Estimated by a model fitted to DFT

| compound | system | functional | result |
|---|---|---|---|
| wurtzite GaN | Cl_N substitution paired with a Mn atom occupying a Ga site | estimated HSE06 | binding energy (positive if they attract) (between neutral defects) 2.79 eV |
| sphalerite ZnTe | Si_Zn substitution next to a vacancy on the Zn site | ML-estimated HSE06 | stabilization energy of the pair in Si_Zn(0) + v_Zn(-2) → Si_Zn–v_Zn(-2) 0.28 eV |